Predictions of a model fitted to DFT for materials that may not exist.

Crystal & Symmetry & System & Method & Ionisation energy [eV] \\
\hline
KInAs2O7 & P-1 & (001) surface, from the bulk band edges & ML-HSE06 & 8.5 \\